Formula & Symmetry & Method & Remark & Result \\
\hline
β′-TaRu(101)/A-type Nd2O3(0001) & - & ML-r2SCAN+rVV10 with HSE06 band edges & this method failed a lab check; 4f levels left out & Schottky barrier to the valence band 3.89 eV \\
trigonal Sc3GeB36 & P321, trigonal & ML-r2SCAN meta-GGA & - & ε″ (interband, 0.75 eV) 13.8 \\
LaLuOF4 & Fdd2 & ML-r2SCAN+U and HSE06 & - & maximum longitudinal piezoelectric coefficient d33* 6.2 pC/N \\
Ca2Th2Ti2Al6In & P4/mbm & ML-r2SCAN meta-GGA & - & V/N 22.4 Å³/atom \\